{"compound": "SrLa5ZnW2O13Cl5", "space_group": "P-1", "method": "ML-r²SCAN+rVV10", "hole mass [m_e]": 3.7}
{"compound": "amorphous As21Ge8Sn10Co61", "method": "ML-r²SCAN+rVV10", "remark": "a learned potential made the glass", "formation energy [eV/atom]": 0.03}
{"compound": "Sr2Bi3", "space_group": "Immm", "system": "Bi migration by the vacancy mechanism, path: the easiest", "method": "ML-r²SCAN+rVV10 on a learned potential's paths", "migration barrier [eV]": 0.32}
{"compound": "crystalline TaWC₂/amorphous SiO₂ stack", "method": "ML-r²SCAN", "remark": "a learned potential made the glass", "unrelaxed work of separation [J/m²]": 0.83}
{"compound": "HfV3Ga2N2", "space_group": "P3m1", "method": "ML-r²SCAN", "plasma frequency [eV]": 2.69}
{"compound": "NbO₅As", "space_group": "Cc, monoclinic", "method": "ML-r²SCAN", "static dielectric constant": 14.4}
{"compound": "CH8BNaN2O", "space_group": "C2/c", "method": "ML-r²SCAN+rVV10", "bulk modulus [GPa]": 16.0}
{"compound": "amorphous Si54Zn29B17 oxide", "method": "ML-r²SCAN with HSE06's shift", "remark": "a learned potential made the glass; this method failed a lab check", "estimated Tauc gap [eV]": 4.89}
{"compound": "(0001) Cu₆Pt₆Ti surface", "space_group": "P6/mmm, hexagonal", "method": "ML-BEEF-vdW, on RPBE's structures", "adsorption energy of CO by BEEF-vdW [eV]": -1.27}
{"compound": "Ba₂MgWO₆(111)/cubic CdSe(100) heterointerface", "method": "ML-r²SCAN+rVV10 with HSE06 band edges", "valence offset (film less substrate) [eV]": -1.29}
{"compound": "C₁₂H₁₂N₂O₆", "space_group": "P1̄, triclinic", "method": "ML-r²SCAN+rVV10", "electron effective mass [m_e]": 4.8}
{"compound": "MoCa₂O₅", "space_group": "Pna2₁, orthorhombic", "method": "ML-r²SCAN", "estimated band gap [eV]": 2.86}
{"compound": "(102̄) W₃Zr₆N surface", "space_group": "P2₁/m, monoclinic", "method": "ML-r²SCAN", "surface energy [J/m2]": 2.01}
{"compound": "C6H9KO8", "space_group": "P21", "method": "ML-r²SCAN", "remark": "without LO-TO splitting", "highest zone-center phonon [cm-1]": 3426}
{"compound": "melt-quenched amorphous Sb₁₄In₉Te₇₇", "method": "ML-r²SCAN+rVV10", "remark": "a learned potential made the glass", "density [g/cm³]": 5.84}
{"compound": "magnesium tellurite (MgTeO₃)", "space_group": "Pbca, orthorhombic", "method": "ML-r²SCAN+rVV10", "bulk modulus [GPa]": 62}
{"compound": "Co2VMo", "space_group": "Fm-3m", "system": "(110) surface", "method": "ML-RPBE", "adsorption energy of CO by RPBE [eV]": -1.80}
{"compound": "melt-quenched amorphous 76.5GeO₂-23.5Al₂O₃ (mol%)", "method": "ML-HSE06", "remark": "a learned potential made the glass", "estimated gap with tail states [eV]": 4.72}
{"compound": "MgBa₂N₂", "space_group": "P1̄, triclinic", "method": "ML-r²SCAN+rVV10", "electron effective mass [m_e]": 0.60}
{"compound": "(0001) Cd₄NaP₃ surface", "space_group": "R3̄m, rhombohedral", "system": "from the bulk band edges", "method": "ML-HSE06", "ionization potential [eV]": 2.84}
{"compound": "melt-quenched amorphous 81HfO₂-10SrO-9CaO (mol%)", "method": "ML-r²SCAN+rVV10", "remark": "a learned potential made the glass", "density [g/cm³]": 8.43}
{"compound": "C dissolved in Al at 900 K", "method": "ML-r²SCAN", "free energy of segregation to grain boundaries [eV]": -0.45}
{"compound": "ZnLiCsS₂", "space_group": "I4̄m2, tetragonal", "system": "Cuᵢ, in the growth environment that most promotes this defect", "method": "ML-r²SCAN+rVV10 with HSE06 band edges", "remark": "further charges may be stable", "formation energy with Fermi level in mid gap [eV]": 1.57}
{"compound": "PSeF", "space_group": "P21/m", "system": "P on Se's site", "method": "ML-r²SCAN+rVV10 with HSE06 band edges", "remark": "further charges may be stable", "transition level above valence band (0/-1) [eV]": 1.54}
{"compound": "ZnMn₂As₂", "space_group": "Ibam, orthorhombic", "system": "interchange of one Zn atom and one Mn atom, charge: 0", "method": "ML-r²SCAN", "energy to exchange two nearby atoms [eV]": 0.71}
{"compound": "Au₄₈MgY₁₉Cs₃", "space_group": "P1, triclinic", "method": "ML-r²SCAN", "estimated band gap [eV]": 0.00}
{"compound": "zinc silicon nitride (ZnSiN₂)", "space_group": "I4̄2d, tetragonal", "system": "Te(Si)", "method": "ML-DD-RSH-CAM", "remark": "further charges may be stable", "transition level above valence band (+1/0) [eV]": 3.77}
{"compound": "single-layer PtS₂/Mg(101̄0) interface", "method": "ML-r²SCAN+rVV10 with HSE06 band edges", "remark": "this method failed a lab check", "electron barrier [eV]": 1.13}
{"compound": "(011̄) W₄VMnSe₁₂ surface", "space_group": "P1, triclinic", "method": "an ML model of the study of adsorption in HSE06 (starting from r²SCAN's structures)", "adsorption energy of OH by HSE06 [eV]": 0.27}
{"compound": "Cu₃Mn₆K₃Se₄S₂", "space_group": "P4/mmm, tetragonal", "method": "ML-r²SCAN", "formation energy [eV/atom]": -0.84}
{"compound": "PZT 75/25 (Pb₄Zr₃TiO₁₂)", "space_group": "P1, triclinic", "method": "ML-HSE06", "estimated band gap [eV]": 3.96}
{"compound": "Al0.5625Ga0.4375As/Al0.6875Ga0.3125As on In0.125Al0.875As(001)", "method": "ML-HSE06 + spin-orbit coupling", "remark": "this method failed a lab check", "hole barrier from the first layer into the second [eV]": 0.07}